Machine-learning estimates, not calculations

Q: What does ML-estimated HSE06 give for P on O's site next to Ti on Hf's site in monoclinic HfO2 (remark: shallow levels aren't counted)?
A: The thermodynamic +3/-1 level above the valence band is 2.58 eV.

Q: What does ML-HSE06 give for a complex of the P-on-O substitution and the K interstitial at nearest-neighbour separation in alpha-quartz SiO2 [P3221]?
A: The binding energy (positive if they attract) (P_O(+2) + K_i(+1) → P_O–K_i(+3)) is -0.58 eV.

Q: What does ML-HSE06 give for a complex of Na at a site normally held by Al and Be substituting for Al at nearest-neighbour separation in α-Al2O3 [R-3c]?
A: The binding energy (Fermi level at mid-gap) is -0.78 eV.

Task: estimate the ML-estimated HSE06 result for S in interstitial configuration with charge -2 in YF3 [Pnma] (orthorhombic).
Answer: migration barrier 1.07 eV

Task: estimate the surrogate HSE06 result for the nearest-neighbour pair of the Ti vacancy and Fe at a site normally held by Sr in tetragonal SrTiO3 [I4/mcm].
Answer: fixed-charge binding energy for Fe_Sr(+1) + v_Ti(-4) → Fe_Sr–v_Ti(-3) 0.42 eV

Q: What does ML-HSE06 give for substitutional P on the Ga sublattice next to a Ga interstitial in α-GaN?
A: The binding energy for P_Ga(0) + Ga_i(+1) → P_Ga–Ga_i(+1) is 2.29 eV.

Task: estimate the ML-HSE06 result for Zn replacing a Ga atom next to an extra, interstitial N atom in zinc-blende GaP.
Answer: neutral complex dissociation energy 1.15 eV

Task: estimate the ML-r2SCAN result for rhenium migration by the vacancy mechanism in TiC [Fm-3m] (rock-salt, on C's site, paired with a vacancy of C).
Answer: migration barrier 4.89 eV

Task: estimate the ML-HSE06 result for the Ga_O-N_O complex in hexagonal La2O3.
Answer: binding energy (positive if they attract) (between neutral defects) 2.19 eV

Task: estimate the estimated HSE06 result for the Te_O-V_O complex in α-SnO [P4/nmm] (remark: shallow levels aren't counted).
Answer: ε(+2/0) − E_V 0.3 eV

Q: What does ML-predicted HSE06 give for F on C's site next to F on C's site in 4H-SiC?
A: The stabilization energy of the pair in F_C(0) + F_C(0) → F_C–F_C(0) is 2.36 eV.

Q: What does ML-estimated HSE06 give for substitutional indium on the silicon sublattice beside substitutional iodine on the silicon sublattice in silicon (remark: shallow levels aren't counted)?
A: The position of the +2/+1 level above the VBM is 0.71 eV.